Estimates for ideal, clean interfaces

P63/mmc Tb(0001) on Fm-3m Al(111) / estimated r2SCAN+rVV10 / work of separation 2.59 J/m²